These calculated values have been blurred a little, so none is exact

Task: estimate the approximate HSE06 result for the S_O-Sc_Hf pair in monoclinic HfO2 (remark: a level of S_O–Sc_Hf may be missing).
Answer: charge-neutral pair binding energy 1.8 eV